All values below are estimates from a machine-learned model of what the named method would give, not calculations or measurements. Some random noise has been added.

Going by ML-r2SCAN, the relaxed separation work for Ti(0001) deposited over F at an areal density of 4.0 nm^-2 on rock salt-type ScN(001) (remark: not checked against measurements) should be about 2.4 J/m².
The value we adopt for the ML-r2SCAN+rVV10 relaxed work of separation (impurity left on the energetically preferred surface) of Ba(110) on bixbyite-type Sc2O3(110) with 1.12 ML of Cl trapped beneath the film (remark: this method failed a lab check: a work of adhesion's change between two substrates) is 0.97 J/m².
Within ML-r2SCAN, the film-substrate work of separation (including relaxation, with the impurity remaining on the surface where it is more stable) for the Au(001)/W2C(101) (ζ-Fe2N structure) junction incorporating C at a coverage of 1 ML (remark: not checked against measurements) comes to 1.1 J/m2.
Result for the Au(111)/TiO2-ended SrTiO3(001) (cubic perovskite structure) interface with 3.3e14 O atoms per square centimetre (remark: not checked against measurements), ML-r2SCAN level, work of adhesion (energy per area to part the interface into relaxed surfaces, leaving the impurity where the energy is lower): 0.5 J/m2.
Estimated separation energy per unit area (after relaxation, impurity kept on the side that minimizes the energy) for the Ru(0001)-on-Pd-ended delafossite-type PdCoO2(0001) interface carrying Cl at a coverage of 0.29 ML (remark: this method has passed no lab check, and failed one on pairs that react) (ML-r2SCAN+rVV10): 1.70 J/m2.
Question: For a film of NiAl(110) on α-MoB-type WB(110) with S at 13.4 atoms per nm² at the interface (remark: this method has passed no lab check, and failed one on pairs that react), what is the relaxed work of separation (impurity left on the energetically preferred surface) in ML-r2SCAN+rVV10? Answer: 2.1 J/m².
